Compound, Space group, Case, Theory, Remark, Result
LiGaO2 (010) with a Co (0001) overlayer, -, -, ML-r2SCAN+rVV10 with HSE06 band edges, -, n-SBH 1.53 eV
Ta0.63Y0.28Lu0.09O2.13 glass, -, -, ML-r2SCAN+rVV10, a learned potential made the glass, mass per unit volume 7.44 g/cm^3
ZrC (001) with a CuAu (101) overlayer, -, -, ML-r2SCAN+rVV10, this method failed a lab check, work of separation W_sep 2.21 J m-2
"silicon zirconium oxynitride glass (Zr/(Si+Zr) = 0.11, N/(N+O) = 0.6)", -, -, ML-r2SCAN+rVV10, a learned potential made the glass, mass per unit volume 3.14 g/cm^3
BiAl27P26, "F-43m, cubic", (110) slab, ML-r2SCAN, -, surface energy 0.97 J m-2
Pt2Ge3, "Pnma, orthorhombic", (010) slab, ML-r2SCAN, -, surface energy 1.23 J m-2
Pt4B3, "C2/c, monoclinic", "pair of B_Pt and Pt_B antisite defects, charge: 0", ML-r2SCAN, -, site-exchange energy for two neighboring atoms 3.23 eV
BSe2, "Pnma, orthorhombic", -, ML-r2SCAN+rVV10, -, me* 0.73 m_e
InMg2O4, "P1, triclinic", -, ML-HSE06, -, estimated VBM–CBM gap 3.09 eV
PdF4 (010)/BaMg2Bi2 (0001) interface, -, -, ML-r2SCAN+rVV10 with HSE06 band edges, -, VBO (PdF4 − BaMg2Bi2) -2.24 eV
"In0.25Al0.75P0.875Sb0.125/ZnSe0.6875S0.3125 interface, (001) orientation, at the in-plane lattice constant of Hg0.3125Mg0.6875S", -, -, ML-HSE06+SOC, this method failed a lab check, VBO (In0.25Al0.75P0.875Sb0.125 − ZnS0.3125Se0.6875) 0.58 eV
Hg2CuAl5TaY3, "P4/mmm, tetragonal", (221) slab, ML-r2SCAN, -, workfunction 3.81 eV